Machine-learning estimates, not calculations

Within ML-predicted HSE06, Nb on Al's site next to S on N's site in w-AlN is found to have a binding energy associated with Nb_Al(0) + S_N(+1) → Nb_Al–S_N(+1) of 0.58 eV. Within surrogate HSE06, I in place of one C atom paired with interstitial Cl in cubic diamond (C) is found to have a binding energy (positive if they attract) (I_C(+2) + Cl_i(+1) → I_C–Cl_i(+3)) of -0.84 eV. Within surrogate r2SCAN, Cr migration by the interstitial mechanism in In2O3 in Ia-3 (bixbyite, charge +2) is found to have a kinetic barrier to long-range diffusion of 1.1 eV. Within ML-HSE06, the Nb_Ti-Sn_Ti pair in rutile (TiO2) is found to have a binding energy (positive if they attract) (Fermi level at mid-gap) of -0.06 eV. Migration of interstitial Mo in GeO2 in P3121 (α-quartz, charge 0) was studied in ML-estimated HSE06, where its migration barrier equals 1.46 eV. An extra, interstitial Be atom beside a Mg atom occupying a Si site in orthorhombic Si2N2O was studied in surrogate HSE06, where its equilibrium binding energy at mid-gap equals 3.61 eV. Within ML-HSE06, a C_Al substitution paired with a Cd_Al substitution in α-Al2O3 (remark: shallow levels aren't counted) is found to have a +2/+1 thermodynamic level (from VBM) of 0.53 eV. A complex of Ta on the Sc site and interstitial Be in bixbyite Sc2O3 was studied in ML-estimated HSE06, where its defect-pair binding energy for Ta_Sc(+1) + Be_i(0) → Ta_Sc–Be_i(+1) equals 0.81 eV. Within surrogate r2SCAN, the C_Te–V_Te complex with charge 0 in zinc-blende ZnTe is found to have a rate-limiting migration barrier of 1.89 eV. Within estimated r2SCAN, interstitial Zr [+2] in InP in F-43m (zinc-blende) is found to have a kinetic barrier to long-range diffusion of 1.46 eV. The Ta-on-In substitution immediately neighbouring F substituting for As in CuAu-I ordered InGaAs2 (an ordered alloy) was studied in estimated HSE06 (remark: shallow levels aren't counted), where its depth of the +2/+1 level below the CBM equals 0.18 eV. Within surrogate HSE06, the first-neighbour pair formed by a single O interstitial and Se at a site normally held by O in low quartz (SiO2) is found to have a charge-neutral pair binding energy of 2.48 eV. Within surrogate HSE06, interstitial Cu and an interstitial Be atom on neighbouring sites in HfO2 in Pca21 is found to have a binding energy (positive if they attract) (Be_i(-2) + Cu_i(-1) → Be_i–Cu_i(-3)) of 0.62 eV. The Al_Si-Pd_C complex in 4H-SiC was studied in estimated HSE06, where its neutral binding energy equals 2.12 eV. Within ML-predicted HSE06, a pair made of a Fe interstitial defect and a vanadium interstitial defect in diamond cubic silicon in Fd-3m, #227 (remark: shallow levels aren't counted) is found to have an E(0/+) - E_VBM of 0.89 eV. Within ML-HSE06, a nitrogen interstitial beside substitutional iron on the yttrium sublattice in bixbyite Y2O3 (remark: shallow levels aren't counted) is found to have a transition level below conduction band (+1/0) of 3.34 eV. I at a site normally held by O in the first coordination shell of one Ti atom in place of a host Ga atom in beta-Ga2O3 was studied in estimated HSE06 (remark: shallow levels aren't counted), where its transition level below conduction band (+2/+1) equals 1.2 eV. The Hf_Zn-V_S pair in cubic ZnS was studied in estimated HSE06, where its fixed-charge binding energy (q = +4) equals -1.66 eV. Within surrogate r2SCAN, the Ni_Ge-V_Ge pair, q = -1 in Ge in Fd-3m (diamond-cubic) is found to have a diffusion barrier of 0.8 eV. Substitutional As on the Ni sublattice diffusing with a Ni vacancy in fluorite-type NiSi2 was studied in surrogate r2SCAN, where its migration barrier equals 2.87 eV. Within ML-predicted HSE06, the Zn_La-Cr_i pair in A-La2O3 (remark: shallow levels aren't counted) is found to have a transition level above valence band (0/-1) of 3.86 eV. Within ML-HSE06, C on O's site next to Lu on Hf's site in Hf0.5Zr0.5O2 in hafnia's polar orthorhombic form, with Hf and Zr in alternate (001) planes is found to have a binding energy (positive if they attract) (C_O(0) + Lu_Hf(-1) → C_O–Lu_Hf(-1)) of 0.11 eV. Within ML-predicted HSE06, the Ga_Zr-In_Zr pair in baddeleyite (ZrO2) (remark: shallow levels aren't counted) is found to have a 0/-2 thermodynamic level below the CBM of 3.83 eV. Within ML-HSE06, the nearest-neighbour configuration of Ni substituting for W and the N-on-S substitution in 2H-WS2 is found to have a binding energy, neutral complex from neutral partners of 0.15 eV. Within surrogate HSE06, a complex of one Se atom in place of a host As atom and substitutional O on the As site at nearest-neighbour separation in zinc-blende GaAs is found to have an equilibrium binding energy at the valence band's top of -0.15 eV. Within ML-predicted HSE06, migration of interstitial cobalt in CdTe in F-43m (zinc-blende, charge +2) is found to have a migration barrier of 0.53 eV. Within surrogate HSE06, the Na interstitial and the V_N defect on neighbouring sites in wurtzite GaN is found to have a binding energy of the complex formed via v_N(-1) + Na_i(+1) → v_N–Na_i(0) of 1.22 eV. A complex of interstitial O and interstitial O in zinc-blende BAs was studied in ML-HSE06, where its binding energy (attraction positive) for O_i(0) + O_i(0) → O_i–O_i(0) equals 0.62 eV. C occupying one O site adjacent to the Fe_Hf substitutional defect in hafnon, HfSiO4 was studied in surrogate HSE06 (remark: shallow levels aren't counted), where its location of ε(+2/+1) above the valence band edge equals 2.87 eV. Substitutional N on the O sublattice next to an Y_Ti substitution in tetragonal SrTiO3 was studied in ML-predicted HSE06, where its binding energy of the +4 complex equals 0.24 eV. Sb atom at an interstitial site carrying total charge +3 in Y3Al5O12 (garnet) was studied in ML-predicted r2SCAN, where its migration barrier equals 1.39 eV. Hf on Ga's site next to Sr on In's site in InGaZnO4 in P2/m (an ordered alloy) was studied in ML-HSE06, where its Fermi-level-dependent binding energy at the valence band's top equals -0.05 eV.